Surrogate-model predictions

1. Imm2 Cu₂SnTe₃(101) grown on R-3m Sb₂Te₃(0001): ML-estimated r2SCAN+rVV10 (remark: this method failed a lab check: work of separation) separation work 0.4 J/m^2
2. Pm-3m HoHg(100) grown on Cmcm AgCuS(010): ML-estimated r2SCAN+rVV10 (remark: this method failed a lab check: work of separation) separation work 2.96 J/m^2
3. Pm-3n Nb3Sn(110) on Pm-3m BaZrO3(100): ML-estimated r2SCAN+rVV10 (remark: this method failed a lab check: work of separation) separation work 2.06 J/m^2
4. C2/m BaBiO₃(001) grown on Pnnm InS(101): ML-estimated r2SCAN+rVV10 separation work 0.87 J/m^2
5. Fd-3m YPt₂(111) grown on C2/c Ta₂O₅(100): ML-estimated r2SCAN+rVV10 (remark: this method failed a lab check: work of separation) separation work 2.28 J/m^2
6. P6₃/mmc Ti₂GaC(0001) grown on Fm-3m YB₁₂(111): ML-estimated r2SCAN+rVV10 separation work 8.46 J/m^2
7. P6₃/mmc WSe₂(0001) grown on P6₃/mmc K₃As(0001): ML-estimated r2SCAN+rVV10 separation work 0.42 J/m^2
8. Pm-3m TmTl(111) grown on Pmmn Cu₃Al(100): ML-estimated r2SCAN+rVV10 separation work 2.31 J/m^2
9. Pbam Ru₅Si₃(010) grown on P6₄22 TaSi₂(10-10): ML-estimated r2SCAN+rVV10 separation work 5.17 J/m^2
10. Pm-3n Nb3Au(110) on Pna21 ZnGeN2(010): ML-estimated r2SCAN+rVV10 (remark: this method failed a lab check: work of separation) separation work 3.6 J/m^2
11. I-42d ZnGeP₂(100) grown on I-4 ZnGa₂S₄(100): ML-estimated r2SCAN+rVV10 separation work 1.67 J/m^2
12. F-43m BN(110) grown on Fm-3m Xe(110): ML-estimated r2SCAN+rVV10 separation work 0.18 J/m^2